crystal, symmetry, case, functional, remark, result
titanium(0001) coating on silica(001) (α-cristobalite structure), -, -, ML-r2SCAN+rVV10, this method failed a lab check, reversible work per unit area to separate the interface into two free surfaces 3.30 J m⁻²
Y₂Zn₆Th₂O₆S₇, "P-4m2, no. 115", -, ML-HSE06, -, predicted Eg 3.44 eV
HfNbTc₂, "Fm-3m, no. 225", (111) surface plane, ML-r²SCAN, -, r²SCAN ΔE_ads(H) -1.02 eV
LaIn3, Pm-3m, (110) surface, ML-r²SCAN, -, work function 3.76 eV
"zinc oxide/Ga₀.₉₃₇₅Al₀.₀₆₂₅N heterojunction, (0001) orientation, at the in-plane lattice constant of Al₀.₀₆₂₅Ga₀.₉₃₇₅N", -, -, ML-HSE06+SOC, this method failed a lab check, valence band offset Ev(ZnO) − Ev(Al₀.₀₆₂₅Ga₀.₉₃₇₅N) 0.15 eV
rhombohedral Bi₂Te₂Se(0001)/cubic aluminum phosphide (110), -, -, ML-r2SCAN+rVV10, this method failed a lab check, work per unit area to separate the interface into two free surfaces 0.26 J m⁻²
amorphous Lu₀.₈Y₀.₂O₁.₅/gallium nitride heterojunction, -, -, ML-r2SCAN with hybrid band edges, a learned potential made the glass; this method failed a lab check, conduction band offset Ec(Lu₀.₈Y₀.₂O₁.₅) − Ec(GaN) 1.30 eV
AgCd₂InSe₄, "I-42m, no. 121", "Li_{Cd} center, in the growth that favours it most", ML-r2SCAN+rVV10 with HSE06 band edges, further charges may be stable, defect formation energy at mid-gap 0.41 eV
cubic yttrium monoselenide (100)/tetragonal barium titanate (100) Schottky contact, -, -, ML-r2SCAN+rVV10 with HSE06 band edges, this method failed a lab check, barrier height ΦBn 0.03 eV
MgHf2ZnAl8, Pmm2, (001) surface, ML-r²SCAN, -, specific surface energy 1.18 J m⁻²
amorphous Zr₁₆Y₁₃.₅Hf₆O₆₄.₄, -, -, ML-r2SCAN with HSE06's shift, a learned potential made the glass; this method failed a lab check, predicted Tauc gap 5.25 eV
cubic strontium titanate (100)/trigonal selenium(10-10) interface, -, -, ML-r2SCAN+rVV10 with HSE06 band edges, -, valence band offset Ev(SrTiO₃) − Ev(Se) -1.21 eV